Surrogate-model predictions

{"formula": "wurtzite ZnO", "sg": "P63mc", "case": "Al on Zn's site next to S on O's site", "xc": "ML-predicted HSE06", "equilibrium binding energy at mid-gap [eV]": -0.33}
{"formula": "HfO2", "sg": "Pca21", "case": "nearest-neighbor pair of Ti substituting for Hf and Br at an O site", "xc": "estimated HSE06", "neutral-state association energy [eV]": 2.56}
{"formula": "silicon", "case": "Al replacing a Si atom next to a Mn interstitial", "xc": "ML-estimated HSE06", "complex binding energy with E_F at the conduction band's bottom [eV]": 0.55}
{"formula": "beta-SiC", "case": "nearest-neighbor pair of an O interstitial and Cl replacing a C atom", "xc": "ML-HSE06", "defect-pair binding energy for Cl_C(+2) + O_i(0) → Cl_C–O_i(+2) [eV]": 0.16}
{"formula": "zinc-blende GaP", "sg": "F-43m", "case": "nearest-neighbor pair of Y replacing a Ga atom and S replacing a P atom", "xc": "ML-HSE06", "binding energy (positive if they attract) (between neutral defects) [eV]": 0.24}
{"formula": "baddeleyite (ZrO2)", "case": "C on the O site paired with Fe at a Zr site", "xc": "ML-estimated HSE06", "binding energy for all-neutral constituents [eV]": 3.76}
{"formula": "hexagonal GaN", "case": "Mn atom at an interstitial site beside P on the N site", "xc": "ML-estimated HSE06", "binding energy (positive if they attract) (P_N(0) + Mn_i(+2) → P_N–Mn_i(+2)) [eV]": 0.33}
{"formula": "In0.5Ga0.5As, with In and Ga in alternate (001) planes (the real alloy is mostly random)", "case": "Cd occupying one In site and substitutional Ti on the In site side by side", "xc": "surrogate HSE06", "binding energy for Cd_In(-1) + Ti_In(+1) → Cd_In–Ti_In(0) [eV]": 0.28}
{"formula": "germanium", "case": "I on Ge's site next to interstitial Fe", "xc": "estimated HSE06", "charge-conserving binding energy for I_Ge(+1) + Fe_i(0) → I_Ge–Fe_i(+1) [eV]": 0.51}
{"formula": "In2O3", "case": "N(i) with charge +1, bixbyite", "xc": "ML-predicted r2SCAN", "diffusion barrier [eV]": 1.54}
{"formula": "zinc-blende SiGe", "sg": "F-43m", "case": "nearest-neighbor pair of a vacancy on the germanium site and a palladium atom occupying a germanium site, an ordered alloy", "xc": "ML-estimated HSE06", "remark": "shallow levels aren't counted", "charge transition level (-1/-2) below the conduction band minimum [eV]": 0.42}
{"formula": "cubic BN", "case": "lutetium substituting for boron beside barium at a boron site", "xc": "ML-HSE06", "stabilization energy of the pair in Ba_B(+1) + Lu_B(+1) → Ba_B–Lu_B(+2) [eV]": 1.12}